Surrogate-model predictions

- corundum aluminum oxide, migration of the Ta interstitial, 3+ charge state: ML-r²SCAN migration barrier 3.45 eV
- bixbyite indium(III) oxide, O-vacancy-assisted migration of O-site C, 2+ charge state: ML-HSE migration barrier 1.84 eV
- rhombohedral yttrium oxyfluoride, migration of the Si interstitial, neutral charge state: estimated r²SCAN migration barrier 1.27 eV
- Y3Al5O12 [Ia-3d], Sb migration by the interstitial mechanism, garnet, charge -1: surrogate r²SCAN migration barrier 0.62 eV